Learned estimates of DFT results for known or invented materials (not first-principles results):

When ErGa$_{3}$/AlGaN$_{2}$(000$\bar{1}$) is calculated with ML-r2SCAN, the specific interfacial energy is 0.8 J/m².

We ran ML-r2SCAN on NbO/GaP(110) and found that its specific interfacial energy is -0.2 J/m².

When V3Ir on Si(001), with segregated Li is calculated with ML-r2SCAN, the specific interfacial energy is 0.8 J/m².

We ran ML-r2SCAN on Mn$_{2}$Ga$_{5}$/Si(100) and found that its specific interfacial energy is 1.6 J/m².

We ran ML-r2SCAN on HfNi$_{2}$Si$_{2}$/GaAs(100) and found that its specific interfacial energy is 1.1 J/m².

When V3B2 on O-terminated diamond(110) is calculated with ML-r2SCAN, the specific interfacial energy is -2.3 J/m².

We ran ML-r2SCAN on Mo3Si on AlN(0001) and found that its specific interfacial energy is 2.6 J/m².

When ScPd3 on InAlAs2(110) is calculated with ML-r2SCAN, the specific interfacial energy is 0.4 J/m².